Machine-learning estimates for real and hypothetical materials:

| Crystal | Symmetry | System | Functional | Remark | Result |
|---|---|---|---|---|---|
| K2Rb2Np2BiAsSe8 | P1 | - | ML-r2SCAN+rVV10 | - | electron effective mass 6.8 m_0 |
| Li2Sn3Cl8 | C2/m | - | ML-HSEsol | - | E_form -1.34 eV per atom |
| Ca₄VF₁₀ | C2/m | - | ML-r2SCAN+U | - | E_form -3.92 eV per atom |
| (100)-oriented Al₂TeO₂ surface | I4₁md | from the bulk band edges | ML-HSE06 | - | E_vac − E_VBM 5.92 eV |
| SrMoO₄(001) (I4₁/a) on top of SrP(10-10) (P-62m) | - | - | ML-r2SCAN+rVV10 with HSE06 band edges | - | valence-band edge of SrMoO₄ above that of SrP -4.40 eV |
| LiNb₆As₂O₁₀ | R3m | - | ML-r2SCAN | - | plasma frequency ω_p 1.39 eV |
| (001)-oriented SrBiTe₂F surface | P4/nmm | from the bulk band edges | ML-r2SCAN+rVV10 | - | E_vac − E_VBM 5.30 eV |
| MnSnNb₂O₈ | Cmmm | temperature: 300 K | ML-r2SCAN+U | - | κ_L (isotopically pure) 9.2 W/m-K |
| Cu₄HfSe₄ | I-42m | - | ML-HSE06 | - | E_form -0.66 eV per atom |
| Nb₂In₄Si₂O₁₅ | C2/m | - | an ML model of an optimally tuned hybrid with spin-orbit coupling | - | estimated electronic band gap 4.88 eV |
| Rb₂AuH₃ | Pmm2 | - | ML-r2SCAN | - | electron effective mass 0.53 m_0 |
| Pm-3m ScAl3(110) on P2/c MgWO4(110) | - | - | ML-r2SCAN+rVV10 with HSE06 band edges | this method failed a lab check | barrier height Φ_Bn 0.36 eV |
| Fe₆Ni₂Sn₃ | I-4m2 | - | ML-r2SCAN | - | E_form 0.06 eV per atom |
| (100)-oriented Pa₅C₄P surface | C2/m | - | ML-r2SCAN | - | work function φ 2.62 eV |
| (010)-oriented CaTlO₃ surface | Pnma | - | ML-RPBE | - | O adsorption energy (RPBE) 2.64 eV |
| AgMg(110)/BN(110) (zinc blende structure) interface | - | - | ML-r2SCAN+rVV10 | this method failed a lab check | W_sep 0.89 J/m^2 |